{"compound": "Cs2Cd2Cl5F", "space_group": "No. 38", "method": "ML-r2SCAN+rVV10", "E_f [eV/atom]": -1.97}